Estimates, from a fitted model

Columns: ML-estimated enthalpy of formation ΔH_f [eV atom⁻¹]; ML-estimated highest zone-centre phonon frequency [cm⁻¹]; ML-estimated bulk modulus [GPa]; ML-estimated shear modulus G [GPa]
Ti0.908Nb0.2Al0.2676Zn0.6244 | -0.31 338 120 67
FeH8SeO8 | -1.09 2821 36.1 15
Ca6Yb23 | -0.07 129 16.6 10
HoSeO | -2.80 500 91 39
TlPb3 | -0.06 79.1 37.5 9
Al2(SeO4)3 (aluminium selenate) | -1.52 1015 47.8 38
Ca5Sb3H | -1.08 540 42.9 29
CsAlAsSI5 | -0.83 430 9.3 5.2